Machine-learning estimates, not calculations

I4/m Ba2CaWO6(110) on F-43m GaSb(100) by surrogate r²SCAN+rVV10 -> interface separation energy 1.36 J m⁻²